Rough figures, taken from calculations and perturbed at random

polar orthorhombic HfO2, Zr in place of one Hf atom beside Zr replacing a Hf atom | approximate HSE06 | neutral-state association energy: -0.04 eV
α-Al2O3 (R-3c), Mg in place of one Al atom paired with Zn at an Al site | approximate HSE06 | binding energy of the +1 complex: -0.26 eV